Task: estimate the ML-r²SCAN+rVV10 with HSE06 band edges result for the hexagonal CdS(10-10)/RbH(110) interface, lattice match 3.
Answer: barrier height for holes going from CdS to RbH 0.18 eV

Q: What does ML-r²SCAN+rVV10 with HSE06 band edges give for I-42d CuAlS2(110) on P-3m1 ZrS2(0001)?
A: The barrier height for holes going from CuAlS2 to ZrS2 is 0.59 eV.

Q: What does ML-r²SCAN+rVV10 with HSE06 band edges give for the YPO4(100)/Sc2Se3(001) interface?
A: The barrier height for holes going from YPO4 to Sc2Se3 is -3.61 eV.

Q: What does ML-r²SCAN+rVV10 with HSE06 band edges give for the InBr(010)/Li2O(111) interface, lattice match 2?
A: The barrier height for holes going from InBr to Li2O is 1.14 eV.

Task: estimate the ML-r²SCAN+rVV10 with HSE06 band edges result for the BiOCl(001)/SrTiO3(100) interface.
Answer: barrier height for holes going from BiOCl to SrTiO3 -1.91 eV

Task: estimate the ML-r²SCAN+rVV10 with HSE06 band edges result for the InI(001)/cubic SrZrO3(100) interface.
Answer: barrier height for holes going from InI to SrZrO3 2.37 eV

Q: What does ML-r²SCAN+rVV10 with HSE06 band edges give for R-3c ScBO3(10-11) on P63/mmc WSe2(0001)?
A: The barrier height for holes going from ScBO3 to WSe2 is -2.67 eV.

Task: estimate the ML-r²SCAN+rVV10 with HSE06 band edges result for the Ba2PCl(0001)/InSe(0001) [P63/mmc] interface.
Answer: barrier height for holes going from Ba2PCl to InSe 1.10 eV

Task: estimate the ML-r²SCAN+rVV10 with HSE06 band edges result for Fdd2 Sr3As4(010) on Fm-3m CeO2(111).
Answer: barrier height for holes going from Sr3As4 to CeO2 2.47 eV

Q: What does ML-r²SCAN+rVV10 with HSE06 band edges give for the Cu2ZnSiTe4(110)/Y3Al5O12(110) interface?
A: The barrier height for holes going from Cu2ZnSiTe4 to Y3Al5O12 is 3.17 eV.

Q: What does ML-r²SCAN+rVV10 with HSE06 band edges give for the BaNiO3(10-10)/Tl2PtCl6(100) interface?
A: The barrier height for holes going from BaNiO3 to Tl2PtCl6 is 0.56 eV.

Q: What does ML-r²SCAN+rVV10 with HSE06 band edges give for the Ge2As2Te5(0001)/CdCN2(01-12) interface?
A: The barrier height for holes going from Ge2As2Te5 to CdCN2 is 0.73 eV.

Q: What does ML-r²SCAN+rVV10 with HSE06 band edges give for the RbLaO2(10-14)/KF(100) interface?
A: The barrier height for holes going from RbLaO2 to KF is 3.58 eV.

Q: What does ML-r²SCAN+rVV10 with HSE06 band edges give for P4/mbm RbAlF4(111) on Pa-3 MgTe2(100)?
A: The barrier height for holes going from RbAlF4 to MgTe2 is -5.61 eV.

Task: estimate the ML-r²SCAN+rVV10 with HSE06 band edges result for the PbF2(110)/RbPrSe2(10-11) interface (remark: 4f levels left out).
Answer: barrier height for holes going from PbF2 to RbPrSe2 -2.41 eV

Task: estimate the ML-r²SCAN+rVV10 with HSE06 band edges result for the AlP(110)/MgSe2(100) interface.
Answer: barrier height for holes going from AlP to MgSe2 -0.22 eV